# Machine-learning estimates for possibly hypothetical materials

## PZT 75/25 [No. 107], H_{i} defect
an ML model of the study of a defect (r²SCAN, against HSE06's band edges, with one trapped carrier's self-interaction removed) results
remark: further charges may be stable
E_f(defect) at EF = (EV + EC)/2 for the most favorable chemical potentials: 0.43 eV

## non-crystalline Ta–Hf–Sr–Sc–O (19 at.% Ta, 7.3 at.% Hf, 4.1 at.% Sr, 1.3 at.% Sc and 68.3 at.% O)
ML-r²SCAN with HSE06's shift results
remark: a learned potential made the glass; this method failed a lab check
estimated Tauc gap: 4.85 eV

## BiScCl6 [No. 5]
ML-r²SCAN+rVV10 results
effective mass (holes): 2.81 m_e

## KTa2In3F16 [No. 149]
ML-HSE06 results
estimated Eg: 4.39 eV

## Mg2GeO4 [Pnma], Sn on Ge's site
an ML model of the study of a defect (r²SCAN, against HSE06's band edges, with one trapped carrier's self-interaction removed) results
remark: further charges may be stable
E_f(defect) at EF = (EV + EC)/2 for the most favorable chemical potentials: 1.22 eV

## Ca2N/monolayer PtS2 junction
ML-r²SCAN+rVV10 results
work per unit area to rigidly separate the interface: 2.19 J m⁻²

## R-3m Bi2Te2S (0001)/R-3c LaAlO3 (01-12) interface
ML-r²SCAN+rVV10 with HSE06 band edges results
valence band offset of the film with respect to the substrate: 1.09 eV

## Ga2Zr3Se4 [No. 14], (10-2) surface plane
ML-r²SCAN results
surface energy per unit area: 0.54 J m⁻²

## Sr3Y2P4 [R3], S on P's site
ML-HSE06 results
remark: further charges may be stable
(0/−) charge transition level above the VBM: 1.82 eV

## a-CoNiHfB (atomic ratio Co:Ni:Hf:B = 66:20:8:6)
ML-r²SCAN results
remark: a learned potential made the glass
density (d): 9.65 g cm⁻³

## crystalline TaTiC2/a-ZrO2
ML-r²SCAN results
remark: a learned potential made the glass; this method failed a lab check
EWF: 4.00 eV

## I4/mmm Gd2BiO2(001) on Pmc21 AlInN2(010) [wurtzite (10-10)]
ML-r²SCAN+rVV10 with HSE06 band edges results
remark: this method failed a lab check; 4f levels left out
φBn: 0.42 eV